A fitted model's guesses for possibly hypothetical materials (not calculations):

With ML-r2SCAN+U, we obtain for Ca3U4O12 (C2/m) an estimated least direct gap of 1.12 eV.
With ML-hybrid DFT (HSE06), we obtain for Cs8Zn3BeTi4O16 (C2) an estimated least direct gap of 5.21 eV.
Calculations on Ag2CuReO4Te (P212121) with ML-r2SCAN+U yield an estimated least direct gap of 1.37 eV.
With ML-hybrid DFT (HSE06), we obtain for MgSi2C2 (R-3m) an estimated least direct gap of 3.36 eV.
With ML-r2SCAN+rVV10, we obtain for LiCl·2H2O (P21/c) an estimated least direct gap of 5.96 eV.
Calculations on K2HgHBr3 (P21/m) with ML-r2SCAN+rVV10 yield an estimated least direct gap of 3.21 eV.
Calculations on K2Rb3H5Ru5F30 (Cmc21) with ML-DFT (r2SCAN) yield an estimated least direct gap of 1.02 eV.
Calculations on K2CaWO2(NO4)2 (C2) with ML-hybrid DFT (HSE06) yield an estimated least direct gap of 4.67 eV.
Calculations on NaKGeF6 (P21/c) with ML-hybrid DFT (HSE06) yield an estimated least direct gap of 8.65 eV.
With ML-r2SCAN+U, we obtain for Gd2Ni7AgI3O22 (P-1) an estimated least direct gap of 1.20 eV.
With ML-hybrid DFT (HSE06), we obtain for K2Cu4O3 (P-43n) an estimated least direct gap of 2.80 eV.
Calculations on NaCu2H3Se2O10 (C2/m) with ML-r2SCAN+U yield an estimated least direct gap of 2.29 eV.